Estimates, from a fitted model

ML-estimated band-gap energy [electronvolts]:
InGa0.9Cu0.1Sb2: 0.51
Sr0.9Eu0.1S: 3.07
LaGa0.9In0.1O3: 4.47
Ba0.3Sr0.7TeO4: 3.46
TlAsSe3: 1.33
Cs6Cu2P6Pd3S20: 1.63
AuInSe2: 0.87
Ba6La2HgBr6O7: 3.67